Estimates from a network trained on simulations for known or invented materials

- non-crystalline Co43Ni41Zr16: ML-r2SCAN (remark: a learned potential made the glass) formation energy per atom (E_form) -0.07 eV/atom
- PdHf15O32 (C2): ML-r2SCAN hole mass 5.5 mₑ
- Ba2CaH3Br3 (C2): ML-HSE06 optical dielectric constant 3.54
- SmCrTeO6 (P2_1/m): ML-r2SCAN+U and HSE06 ε_s 12.2
- Zn2SnSe4 (I-4), Sb on Sn's site: ML-r2SCAN+rVV10 with HSE06 band edges (remark: further charges may be stable) (+/0) donor level above the valence band 1.06 eV
- Sc4Cd6Hg2Te9Se5 (Pnma): ML-r2SCAN bulk modulus 39.7 GPa
- alpha-Ge3N4, carbon replacing nitrogen (CN): ML-r2SCAN with HSE06 band edges (remark: further charges may be stable) (0/-) acceptor level above the valence band 2.21 eV
- Ba4OI3 (R-3m): ML-r2SCAN, from the Fermi surface average plasma frequency ω_p 2.08 eV
- non-crystalline Co51B33Ni16: ML-r2SCAN (remark: a learned potential made the glass) ρ 7.97 g cm⁻³
- Be8HgCd7Si16As32 (I-4), (110)-oriented surface: ML-r2SCAN surface energy per unit area 0.73 J m⁻²
- β-Al0.25Ga1.75O3–β-Al0.75In0.5Ga0.75O3 heterointerface, coherently strained to (001)-oriented β-Ga2O3: an ML model of a dielectric-dependent hybrid + spin-orbit coupling (remark: this method failed a lab check) conduction band discontinuity ΔE_c (positive if higher in the second layer) -0.13 eV
- Li2Sr3V2O7Cl4 (C2/m): ML-r2SCAN electron effective mass 8.6 mₑ
- Ti8Tl (R-3), (10-11)-oriented surface: ML-r2SCAN electron work function 3.73 eV
- Ni3IrO5 (C2/c): ML-r2SCAN+U Drude plasma energy ħΩ_p 1.16 eV
- InAl7N8 (Cm): ML-r2SCAN optical dielectric constant 4.46
- film of LaGe on AlN(10-10): ML-r2SCAN interfacial energy per unit area (γ_int) 1.62 J m⁻²